# Output of a DFT surrogate (not calculations)

formula	symmetry	case	functional	remark	result
NiZn(PO4)F	C2/c	-	ML-r²SCAN with spin–orbit coupling	-	coefficient α of the SOC-induced valence-band spin splitting 0.0000 eV Å
Sc2SeTe2	I41md	-	ML-r²SCAN+rVV10 and r²SCAN	-	largest thin-film piezoelectric coefficient e31,f 0.190 C m⁻²
SrRaIrF7	Pnma	-	ML-r²SCAN+U shifted to the HSE06 gap	-	νd 71
Cu2ZnSnSeS3	P1	Ba substitutional on Cu (Ba_Cu)	ML-HSE06 hybrid DFT	further charges may be stable	charge-state transition level (+1/0) under the CBM 0.01 eV